Estimated by a model fitted to DFT

Task: estimate the ML-estimated r²SCAN+rVV10 result for Ag(100) [Fm-3m] grown on ZrO2(100) [Pca21] (remark: this method failed a lab check: work of separation).
Answer: work of separation 0.68 J/m²

Task: estimate the ML-estimated r²SCAN+rVV10 result for CaBr2(110) [Pnnm] grown on BeO(10-10) [P63mc].
Answer: work of separation 0.27 J/m²

Task: estimate the ML-estimated r²SCAN+rVV10 result for F-43m ScPdSb(110) on Pnma LaGaO3(100).
Answer: work of separation 1.54 J/m²

Q: What does ML-estimated r²SCAN+rVV10 give for Zr(0001) [P63/mmc] grown on CsBr(110) [Pm-3m] (remark: this method failed a lab check: work of separation)?
A: The work of separation is 0.64 J/m².

Q: What does ML-estimated r²SCAN+rVV10 give for Ti2GaN(0001) [P63/mmc] grown on NdPO4(010) [P21/c] (remark: this method failed a lab check: work of separation)?
A: The work of separation is 1.68 J/m².

Q: What does ML-estimated r²SCAN+rVV10 give for RuB2(001) [Pmmn] grown on SrCaGe(001) [Pnma] (remark: this method failed a lab check: work of separation)?
A: The work of separation is 2.25 J/m².

Task: estimate the ML-estimated r²SCAN+rVV10 result for TiSi2(111) [Fddd] grown on Hf3Te2(001) [I4/mmm].
Answer: work of separation 0.48 J/m²

Q: What does ML-estimated r²SCAN+rVV10 give for Mo3Ge(110) [Pm-3n] grown on ZrO2(110) [Fm-3m] (remark: this method failed a lab check: work of separation)?
A: The work of separation is 2.27 J/m².

Task: estimate the ML-estimated r²SCAN+rVV10 result for Pd(111) on an Al-terminated V2AlC(0001) (211 MAX structure) substrate (remark: this method has passed no lab check, and failed one on pairs that react).
Answer: work of separation 4.93 J/m²

Q: What does ML-estimated r²SCAN+rVV10 give for Pm-3m CuAu3(110) on P63/mmc Dy(0001)?
A: The work of separation is 3.64 J/m².

Q: What does ML-estimated r²SCAN+rVV10 give for I4/mmm Ba4Sb2O(001) on Fm-3m CaO(100)?
A: The work of separation is 0.49 J/m².

Task: estimate the ML-estimated r²SCAN+rVV10 result for Ta2Si(101) [I4/mcm] grown on NbGe2(10-10) [P6222].
Answer: work of separation 3.65 J/m²

Q: What does ML-estimated r²SCAN+rVV10 give for ScPt(110) [Pm-3m] grown on PdSb2(100) [Pa-3]?
A: The work of separation is 1.99 J/m².

Q: What does ML-estimated r²SCAN+rVV10 give for WN(10-10) [P-6m2] grown on Ni3P(110) [I-4]?
A: The work of separation is 1.52 J/m².

Q: What does ML-estimated r²SCAN+rVV10 give for IrGe4(0001) [P3121] grown on Cu(100) [Fm-3m]?
A: The work of separation is 2.66 J/m².

Q: What does ML-estimated r²SCAN+rVV10 give for Au(111) [Fm-3m] grown on Ge2ON2(100) [Cmc21] (remark: this method failed a lab check: work of separation)?
A: The work of separation is 1.79 J/m².